Machine-learning estimates, not calculations

Calculations on HoTl(111) on CaF2(111) with estimated r2SCAN+rVV10 (remark: this method failed a lab check: work of separation) yield a work of interfacial separation of 0.7 J/m2.
Calculations on ZrSi2(010) on AgInTe2(110) with estimated r2SCAN+rVV10 (remark: this method failed a lab check: work of separation) yield a work of interfacial separation of 1.71 J/m2.
Calculations on HfIr3(100) on Sr2Nb2O7(010) with estimated r2SCAN+rVV10 (remark: this method failed a lab check: work of separation) yield a work of interfacial separation of 1.66 J/m2.
Calculations on NdSe(100) on SrTl(111) with estimated r2SCAN+rVV10 yield a work of interfacial separation of 0.89 J/m2.
With estimated r2SCAN+rVV10, we obtain for NbAu2(10-11) on Zr3O(10-11) a work of interfacial separation of 3.42 J/m2.
With estimated r2SCAN+rVV10, we obtain for LaPt2(100) on PtSe2(0001) a work of interfacial separation of 1.41 J/m2.
With estimated r2SCAN+rVV10, we obtain for ScGe2(021) on Pd(100) a work of interfacial separation of 3.74 J/m2.
Calculations on YPt2(110) on InTaO4(110) with estimated r2SCAN+rVV10 (remark: this method failed a lab check: work of separation) yield a work of interfacial separation of 2.75 J/m2.
Calculations on AgCuS(010) on PrScO3(100) with estimated r2SCAN+rVV10 yield a work of interfacial separation of 0.8 J/m2.
Calculations on I4/mcm W5Si3(100) on P6/mmm SrPd5(11-21) with estimated r2SCAN+rVV10 yield a work of interfacial separation of 3.42 J/m2.
With estimated r2SCAN+rVV10, we obtain for a Ni(001)/BeAl2O4(100) stack (remark: this method failed a lab check: a work of adhesion's change between two substrates) a work of separation (WoS) of 1.85 J/m2.
Calculations on Nb3Sn(100) on Hf2Te(001) with estimated r2SCAN+rVV10 yield a work of interfacial separation of 1.89 J/m2.
With estimated r2SCAN+rVV10, we obtain for CoB(210) on tetragonal BaTiO3(100) (remark: this method failed a lab check: work of separation) a work of interfacial separation of 1.77 J/m2.
Calculations on ZrSi2(021) on TaMoN(001) with estimated r2SCAN+rVV10 yield a work of interfacial separation of 1.6 J/m2.
Calculations on Ag(100) on Pb(100) with estimated r2SCAN+rVV10 yield a work of interfacial separation of 1.48 J/m2.
Calculations on Cu(100) on Cu2ZnSnS4(001) with estimated r2SCAN+rVV10 (remark: this method failed a lab check: work of separation) yield a work of interfacial separation of 1.6 J/m2.